Surrogate-model predictions

Formula	Space group	System	Functional	Result
α-GaN	-	Hf-Fe pair (Hf_Ga–Fe_Ga)	ML-estimated hybrid DFT (HSE06)	Eb (Fermi level in the middle of the gap, > 0 is attractive) 0.09 eV
zinc blende CdTe	-	N-F pair (N_Te–F_Te)	ML-hybrid DFT (HSE06)	Eb (F_Te¹⁺ + N_Te¹⁻ -> (F_Te–N_Te)⁰, > 0 is attractive) 0.45 eV
rutile SnO₂	P4₂/mnm, #136	Se-C pair (Se_O–C_O)	ML-estimated hybrid DFT (HSE06)	Eb (neutral pair from neutral constituents, > 0 is attractive) 1.18 eV
ferroelectric orthorhombic HfO₂	-	vanadium interstitial adjacent to Hf-site Si	ML-hybrid DFT (HSE06)	Eb (Fermi level at the host's own trapped hole's level, > 0 is attractive) 0.91 eV